| Compound | Space group | Case | Theory | Remark | Result |
|---|---|---|---|---|---|
| Ni | P6₃/mmc, No. 194 | dilute Mn impurity | ML-DFT-r2SCAN | - | solution energy referenced to the solute's elemental chemical potential -0.47 eV |
| a-As₅₄Se₄₆ | - | - | ML-r2SCAN+rVV10 | a learned potential made the glass | per-atom formation energy 0.01 eV/atom |